Estimates, from a fitted model

Table. ML-estimated lattice constant a [Å].
Cd0.98Mn0.02Te (F-43m, #216): 6.61
CuLaMoO (P4/nmm): 4.289
Re0.4Fe0.6 (P6_3/mmc, #194): 3.338
CeCo4Mn (F-43m): 6.91
NdIn2Si2 (I4/mmm): 4.385
Cr4 Cs1 Cu3 O12 (Im-3, #204): 7.68
Mg1 Te3 (P-42_1m, #113): 7.59
Ba3 Gd1 O6 Rh1 (R-3c, #167): 9.86
Sb1 Se4 Tl3 (I-43m, #217): 8.73
Ba3 Ni1 O9 Pt2 (P6_3/mmc, #194): 6.173
B3 Pd1 Tm1 (I4mm, #107): 4.281
Hf2 Ta1 (P6_3/mmc, #194): 3.487
skutterudite-type NiSb3: 8.59
Lu0.55Er0.45PS4 (I4_1/amd, #141): 9.27
Mn1.3Ho0.7CoSn (F-43m, #216): 6.61
As1 In1 O5 (P4/mmm, #123): 5.694
PdPb2O2F2 (I4/mmm): 5.263
Nb2.94Ta0.06Fe0.9S6 (P6322): 6.085
YMn2.4Co13.56Si5.7984Ge0.2416 (Fd-3m, #227): 8.00
CeCu7.7Al4.3 (I4/mmm, #139): 8.17
Nd0.78Y0.22 (R-3m, #166): 4.141
Nb2As0.88CSe0.12 (P6_3/mmc, #194): 3.311
Al1 C1 Co3 (Pm-3m, #221): 3.592
Fe0.92Be0.08 (Im-3m, #229): 7.59
AlIn3Os2 (Fd-3m): 7.01
Cl1 Cr1 H1 (P4/nmm, #129): 3.609
ZrC0.9801Ge0.0099 (Fm-3m, #225): 4.839
Pr16Au3In10 (P-62m): 9.99
Nd16O3Al10 (P-62m): 8.99
Rb3WBrO4 (P4/nmm): 7.95
In0.5483Al0.0968Ge0.345Cu0.675S2 (I-42d): 5.986
NaY2SiH4O9 (P42/mcm): 8.21